These calculated values have been blurred a little, so none is exact

Compound; Case; Theory; Remark; Result
hafnon, HfSiO4; Si on Hf's site next to a vacancy of O; approximate HSE06; the host may rearrange around Si_Hf(+2); binding energy when E_F lies at the valence band's top -0.13 eV
polar orthorhombic HfO2; Sr_Hf-Ta_Hf pair; approximate HSE06; "some electrons of Sr_Hf–Ta_Hf(-6) may be the host's own; Sr_Hf–Ta_Hf(-6) may not be converged; Sr_Hf–Ta_Hf(-7) may not be converged; some electrons of Sr_Hf–Ta_Hf(-7) may be the host's own"; -6/-7 charge-state transition energy above the VBM 5.97 eV